Approximate values from a learned model for possibly hypothetical materials (not first-principles results):

With ML-r2SCAN meta-GGA, we obtain for AgZn2In2 (space group C2/c) an ωp,min of 6.3 eV.
Calculations on CaBi2Cu2O4Te2 (space group I4/mmm) with ML-r2SCAN+rVV10 yield an ωp,min of 1.0 eV.
With ML-r2SCAN meta-GGA, we obtain for Ga3CuIr2Pt2 (space group Imm2) an ωp,min of 3.7 eV.
Calculations on Mg2ZrNi (space group I4/mmm) with ML-r2SCAN meta-GGA yield an ωp,min of 3.3 eV.
With ML-r2SCAN meta-GGA, we obtain for BaZr5Mg4 (space group P4/mmm) an ωp,min of 1.0 eV.
With ML-r2SCAN meta-GGA, we obtain for Ba4Cu (space group I4/m) an ωp,min of 1.8 eV.
With ML-r2SCAN meta-GGA, we obtain for Sr9Ga26Rh13 (space group Amm2) an ωp,min of 1.7 eV.
With ML-r2SCAN meta-GGA, we obtain for FeNiTa2 (space group R-3m) an ωp,min of 2.8 eV.
With ML-r2SCAN meta-GGA, we obtain for Mg2NiAg (space group P4/mmm) an ωp,min of 6.3 eV.
Calculations on Mg2AgIn8 (space group P4/mmm) with ML-r2SCAN meta-GGA yield an ωp,min of 7.1 eV.
With ML-r2SCAN meta-GGA, we obtain for MnScAu2 (space group Amm2) an ωp,min of 3.1 eV.
With ML-r2SCAN meta-GGA, we obtain for Mg32Zn24Ga7Ir (space group Cmcm) an ωp,min of 3.6 eV.
Calculations on Hf6Co2Si6Os (space group I41/amd) with ML-r2SCAN meta-GGA yield an ωp,min of 1.9 eV.
With ML-r2SCAN meta-GGA, we obtain for TlRhSe2 (space group R-3m) an ωp,min of 0.7 eV.
With ML-r2SCAN meta-GGA, we obtain for Al2Mo6Rh (space group C2/m) an ωp,min of 2.8 eV.
Calculations on Sr2InBi5 (space group I4/mmm) with ML-r2SCAN+rVV10 yield an ωp,min of 5.5 eV.
With ML-r2SCAN meta-GGA, we obtain for CrCuCa (space group Cmmm) an ωp,min of 2.0 eV.
Calculations on Cr6NbAu5 (space group Cmmm) with ML-r2SCAN meta-GGA yield an ωp,min of 2.5 eV.
With ML-r2SCAN meta-GGA, we obtain for MgTaMn4 (space group R3m) an ωp,min of 1.9 eV.
Calculations on Y2PtNb3 (space group P63/mmc) with ML-r2SCAN meta-GGA yield an ωp,min of 2.9 eV.
With ML-r2SCAN meta-GGA, we obtain for CoNiPd2 (space group I4/mmm) an ωp,min of 5.9 eV.
With ML-r2SCAN meta-GGA, we obtain for Ca2ScPd9 (space group P4/mmm) an ωp,min of 3.9 eV.
With ML-r2SCAN+rVV10, we obtain for Sn2GeAs4 (space group P4/nbm) an ωp,min of 1.1 eV.
Calculations on TlBi3 (space group R-3m) with ML-r2SCAN+rVV10 yield an ωp,min of 4.9 eV.
Calculations on Ac4Mn3AlSi4B12 (space group Cmmm) with ML-r2SCAN meta-GGA yield an ωp,min of 1.2 eV.
Calculations on ordered Sr0.5Ca0.5Au (space group Amm2) with ML-r2SCAN meta-GGA yield an ωp,min of 3.8 eV.
Calculations on TaZr4N4 (space group I4/m) with ML-r2SCAN meta-GGA yield an ωp,min of 3.5 eV.
With ML-r2SCAN+rVV10, we obtain for Sr9Zn3N2 (space group P-3m1) an ωp,min of 1.8 eV.
Calculations on CaLa3Al8Ga8 (space group Imm2) with ML-r2SCAN meta-GGA yield an ωp,min of 3.1 eV.
Calculations on TmNi2Ir2 (space group I4/mmm) with ML-r2SCAN meta-GGA yield an ωp,min of 3.3 eV.
With ML-r2SCAN meta-GGA, we obtain for HoNiB4 (space group I4/mmm) an ωp,min of 2.3 eV.
Calculations on Mo3PtAl3Ge2 (space group P-62m) with ML-r2SCAN meta-GGA yield an ωp,min of 2.1 eV.